Surrogate-model predictions

ML-r²SCAN+rVV10 predicts that Pm-3m YPt3(110) on Fm-3m Ca(110) has a work of separation of 4.12 J/m^2.
ML-r²SCAN+rVV10 gives I4/mcm V5Si3(100) on Ibam Ba2ZnAs2(010) (remark: this method failed a lab check: work of separation) a work of separation of 1.71 J/m^2.
ML-r²SCAN+rVV10 predicts that the B2 ThTe(110)/orthorhombic LaAsTe(001) interface (remark: this method failed a lab check: work of separation) has a work of separation of 1.12 J/m^2.
ML-r²SCAN+rVV10 predicts that the hexagonal ZrNi3(10-10)/orthorhombic TiGe2(010) interface has a work of separation of 3.44 J/m^2.
ML-r²SCAN+rVV10 gives the monoclinic Al2O3(100)/defect chalcopyrite ZnAl2Se4(100) interface a work of separation of 0.2 J/m^2.
ML-r²SCAN+rVV10 predicts that a film of Al(111) on LiTaO3(11−20) (remark: this method failed a lab check: a work of adhesion's change between two substrates) has a work of separation of 1.39 J/m^2.
ML-r²SCAN+rVV10 predicts that a film of Ru(0001) on Nb2C(0001) (remark: this method has passed no lab check, and failed one on pairs that react) has a work of separation of 5.84 J/m^2.
ML-r²SCAN+rVV10 gives the hexagonal Tm(0001)/TiSi2(010) (Cmcm) interface a work of separation of 3.72 J/m^2.
ML-r²SCAN+rVV10 gives a film of Sn(100) on MoC(10−11) (remark: this method has passed no lab check, and failed one on pairs that react) a work of separation of 2.47 J/m^2.
ML-r²SCAN+rVV10 predicts that the tetragonal Pd4Se(100)/H-phase Ti2AlN(0001) interface has a work of separation of 5.39 J/m^2.
ML-r²SCAN+rVV10 gives the tetragonal Mo2N(101)/cubic BP(110) interface (remark: this method failed a lab check: work of separation) a work of separation of 3.75 J/m^2.
ML-r²SCAN+rVV10 predicts that the hexagonal Cd(10-10)/hexagonal VB2(10-11) interface has a work of separation of 1.5 J/m^2.
ML-r²SCAN+rVV10 predicts that the α-W(111)/body-centered cubic Nb(110) interface has a work of separation of 4.86 J/m^2.
ML-r²SCAN+rVV10 gives Pm-3n Nb3Ge(110) on Fd-3m HfMo2(110) a work of separation of 6.1 J/m^2.
ML-r²SCAN+rVV10 gives the rhombohedral RbHoO2(0001)/tetragonal LuVO4(100) interface a work of separation of 0.41 J/m^2.
ML-r²SCAN+rVV10 gives the orthorhombic AlGaN2(100) [wurtzite (11-20)]/scheelite-type CaZnF4(001) interface a work of separation of 2.89 J/m^2.